Estimates for ideal, clean interfaces

{"formula": "lithium (110)/Zr-ended aluminium diboride-structured zirconium diboride (0001) stack", "xc": "ML-estimated r2SCAN+rVV10", "remark": "this method has passed no lab check, and failed one on pairs that react", "work of separation [J m⁻²]": 2.12}
{"formula": "NiSi3P4 (102) (I-42m)/aluminum fluoride (01-12) (R-3c) junction", "xc": "ML-estimated r2SCAN+rVV10", "work of separation [J m⁻²]": 0.54}
{"formula": "tantalum disilicide (0001) (P6_422)/niobium (100) (Im-3m) junction", "xc": "ML-estimated r2SCAN+rVV10", "work of separation [J m⁻²]": 4.4}
{"formula": "BaNb7O9 (001) (P4/mmm)/barium magnesium niobate (01-11) (P-3m1) junction", "xc": "ML-estimated r2SCAN+rVV10", "remark": "this method failed a lab check: work of separation", "work of separation [J m⁻²]": 2.75}
{"formula": "cesium (110) (Im-3m)/ruthenium (10-11) (P6_3/mmc) junction", "xc": "ML-estimated r2SCAN+rVV10", "work of separation [J m⁻²]": 1.22}
{"formula": "silver zinc tin sulfide (001) (I-42m)/scandium fluoride (100) (Pm-3m) junction", "xc": "ML-estimated r2SCAN+rVV10", "work of separation [J m⁻²]": 0.3}
{"formula": "PbBi2S4 (001) (Pnma)/alumina (0001) (R-3c) junction", "xc": "ML-estimated r2SCAN+rVV10", "work of separation [J m⁻²]": 0.86}
{"formula": "Pnma Ni3B(010) on Pm-3m Ni3Si(111)", "xc": "ML-estimated r2SCAN+rVV10", "work of separation [J m⁻²]": 4.88}
{"formula": "P42/mnm MoO2(100) on P-6m2 NbN(10-11)", "xc": "ML-estimated r2SCAN+rVV10", "work of separation [J m⁻²]": 3.01}
{"formula": "P42/mnm Ti2N(210) on F-43m AlP(110)", "xc": "ML-estimated r2SCAN+rVV10", "remark": "this method failed a lab check: work of separation", "work of separation [J m⁻²]": 2.48}
{"formula": "TiN(001) on B-ended Mo2B(001) (CuAl2 structure)", "xc": "ML-estimated r2SCAN+rVV10", "remark": "this method has passed no lab check, and failed one on pairs that react", "work of separation [J m⁻²]": 2.23}
{"formula": "gold (001)/C49-structured hafnium disilicide (101) stack", "xc": "ML-estimated r2SCAN+rVV10", "remark": "this method has passed no lab check, and failed one on pairs that react", "work of separation [J m⁻²]": 2.59}